These calculated values have been blurred a little, so none is exact.

For the impurity segregation energy (interface minus bulk Al0.5Ga0.5As) of the Al0.5Ga0.5As/GaAs(001) heterojunction with an interfacial Sb_As defect (0.78×10¹⁴ atoms/cm²), approximate DFT (r2SCAN) yields about -0.2 eV.
In the approximate HSE06 + SOC description of the interface of In0.625Ga0.375As0.9375P0.0625 with In0.875Al0.125As0.375P0.625, strained to InP (001), the CBO (In0.875Al0.125As0.375P0.625 − In0.625Ga0.375As0.9375P0.0625) is 0.28 eV.
For a magnesium–hydrogen defect pair (Mg_Hf–H_i) in HfO2 (#29) (remark: the host may rearrange around Mg_Hf–H_i(+1); the host may rearrange around Mg_Hf(0)), the approximate DFT (r2SCAN) binding energy of the complex for Mg_Hf^{×} + H_i^{•} -> (Mg_Hf–H_i)^{•} (isolated defects minus complex) is 0.49 eV.
Using approximate hybrid DFT (HSE06), we find that the metastable (3−/4−) charge transition level below the CBM for an oxygen–hydrogen defect pair (O_N–H_i) in beta-Si3N4 (remark: the host may rearrange around O_N–H_i(-4); some electrons of O_N–H_i(-4) may be the host's own; O_N–H_i(-4) may not be converged) is 0.88 eV.
For Al substituting for Ge or Si at the Si/Si0.75Ge0.25(001) interface (1.66×10¹⁴ atoms/cm²) (remark: the alloy is an ordered stand-in), we find the approximate DFT (r2SCAN) solute energy measured from the principal interface site (substitutional for Ge, third Si0.75Ge0.25 atomic plane) to be about 0.13 eV.
Applied to Nb migration by the vacancy mechanism in Ag (Fm-3m, fcc, on Ag's site, paired with a vacancy of Ag), approximate DFT (r2SCAN) gives the Arrhenius activation energy for diffusion as 1.50 eV.
Approximate hybrid DFT (HSE06) binding energy of the complex for neutral pair from neutral constituents (isolated defects minus complex) for a germanium–zirconium defect pair (Ge_In–Zr_In) in bixbyite In2O3: about -0.4 eV.
